Estimates from a network trained on simulations for known or invented materials.

ML-r2SCAN+rVV10 predicts that orthorhombic GeAsSe(001) covered by InSe(0001) [P63/mmc] has an interface dipole of 0.05 eV.

ML-r²SCAN predicts that Tb2CF (R-3m, No. 166) has a reflectance (dip in reflectance) of 17.1 %.

ML-r²SCAN predicts that Sc13Zn4Al3 (P42/nmc, No. 137) has a states at Fermi level of 0.72 per eV per atom.

ML-r2SCAN and r2SCAN+rVV10 predicts that C10H6CaN4O4 (I41/amd, No. 141) has a highest polar longitudinal frequency of 3321 cm-1.

ML-r²SCAN gives Tm2ScNbO6 (Fm-3m, No. 225) a cohesive energy with spin-orbit coupling of 6.97 eV/atom.

ML-r²SCAN gives Li2Ti6V3C6 (I4mm, No. 107) a lowest plasma frequency of 1.11 eV.

ML-r²SCAN predicts that Hf5Ge3Se (P21/c) has a Young's modulus of 206 GPa.

ML-r²SCAN gives wurtzite-derived Mg2PN3 a vibrational free energy (50 K) of 95.3 meV/atom.